Estimated by a model fitted to DFT

Task: estimate the surrogate r2SCAN+rVV10 result for tetragonal Mo5Si3 (100) deposited on hexagonal NbAu2 (10-10).
Answer: work of separation 4.45 J/m2